None of the values below was calculated or measured; each is a machine-learned estimate of what the named method would yield. Some random noise has been added.

Turning to W on SiGe (110) with Bi substituting for Si at the interface (remark: an idealized interface), the surrogate DFT-r2SCAN dopant segregation energy amounts to about -1.2 eV.
Property: work of separation (relaxed, with the impurity staying on whichever surface gives the lower energy); system: an overlayer of Sn (100) on RuSi (110) with Si at 7.0 atoms per nm² at the buried interface (remark: not checked against measurements); surrogate DFT-r2SCAN value: 1.1 J/m2.
The surrogate DFT-r2SCAN number for the energy of segregation (dopant at the optimal interface site minus dopant in the semiconductor) of the Ta interstitial at the interface of Ge (001) with an overlayer of Y (hcp) (remark: an idealized interface) is -3.30 eV.
Result for Ba on Mo's site next to interstitial vanadium in 2H-MoS2 (P63/mmc), surrogate DFT-HSE06 level, association energy (> 0 is attractive) for neutral defects: about 2.1 eV.
As for the W_i defect at the boundary between Ge (110) and a film of Mo (remark: an idealized interface), the segregation energy (negative when the best interface site is more stable than a site inside the semiconductor) with surrogate DFT-r2SCAN comes out at -4.1 eV.
For a N_i-Zr_i pair in gallium monophosphide, we find the surrogate DFT-HSE06 complex binding energy (positive if bound) for neutral pair from neutral constituents to be 3.3 eV.
Applied to interstitial F at the interface that Ge (110) forms with ZrSi (remark: an idealized interface), surrogate DFT-r2SCAN gives the segregation energy (final minus initial energy as the dopant leaves the semiconductor interior for the best interface site) as about -1.3 eV.
The energy of segregation (dopant at the optimal interface site minus dopant in the semiconductor) that surrogate DFT-r2SCAN assigns to substitutional Se on the Ge site at the boundary between Ge (001) and a film of NbN (remark: an idealized interface) is -2.2 eV.
Based on surrogate DFT-HSE06, the binding energy (positive if they attract) (between neutral defects) for a pair made of substitutional copper on the lanthanum site and substitutional indium on the lanthanum site in rhombohedral lanthanum aluminate (R$\bar{3}$c) is estimated at 0.1 eV.
